Estimated by a model fitted to DFT

With ML-estimated HSE06, we obtain for C on Zr's site next to interstitial F in ZrSiO4 (I41/amd) (remark: shallow levels aren't counted) a (−3/−5) charge transition level above the VBM of 6.44 eV.
Calculations on Br migration by the interstitial mechanism in GeO2 (P42/mnm) (rutile, charge +1) with ML-predicted r2SCAN yield a migration barrier of 0.59 eV.
With ML-HSE06, we obtain for As on Ga's site next to Be on Ga's site in zinc-blende GaAs (F-43m) (remark: shallow levels aren't counted) a (+1/0) charge transition level below the CBM of 0.64 eV.
With estimated HSE06, we obtain for the complex formed by a substitutional molybdenum impurity at the boron site and a vanadium interstitial defect in hexagonal boron nitride (remark: shallow levels aren't counted) a (+2/+1) charge transition level above the VBM of 1.72 eV.
With ML-estimated HSE06, we obtain for W migration by the interstitial mechanism in Y3Al5O12 (Ia-3d) (garnet, charge +6) a migration barrier of 1.94 eV.
Calculations on the complex formed by a substitutional tin impurity at the lanthanum site and a fluorine interstitial defect (Sn_La–F_i) in hexagonal lanthanum sesquioxide (P-3m1) with estimated HSE06 yield a binding energy (Sn_La^{+1} + F_i^{+1} ⇌ (Sn_La-F_i)^{+2}, positive means attraction) of 0.11 eV.
With estimated HSE06, we obtain for the complex formed by a substitutional iron impurity at the magnesium site and a carbon interstitial defect (Fe_Mg–C_i) in rock-salt magnesium monoxide a binding energy (EF at the CBM, positive means attraction) of 0.98 eV.
With ML-predicted HSE06, we obtain for the complex formed by a substitutional fluorine impurity at the carbon site and a substitutional magnesium impurity at the silicon site (F_C–Mg_Si) in 4H-carborundum a binding energy (neutral pair from neutral constituents, positive means attraction) of 5.74 eV.
With ML-estimated HSE06, we obtain for the complex formed by a substitutional calcium impurity at the gallium site and a substitutional silicon impurity at the gallium site (Ca_Ga–Si_Ga) in beta-gallium sesquioxide (remark: shallow levels aren't counted) a (+1/0) charge transition level above the VBM of 0.53 eV.
With ML-HSE06, we obtain for Ga on Zn's site next to interstitial Be in InGaZnO4 (P2/m) (an ordered alloy) a binding energy (neutral pair from neutral constituents, positive means attraction) of -0.63 eV.
With estimated r2SCAN, we obtain for N migration by the interstitial mechanism in Al2O3 (R-3c) (corundum, charge -1) a migration barrier of 1.77 eV.
Calculations on the complex formed by a substitutional sulfur impurity at the oxygen site and a substitutional tantalum impurity at the scandium site (S_O–Ta_Sc) in cubic scandium sesquioxide (Ia-3) with ML-estimated HSE06 yield a binding energy (S_O^{0} + Ta_Sc^{-2} ⇌ (S_O-Ta_Sc)^{-2}, positive means attraction) of 0.92 eV.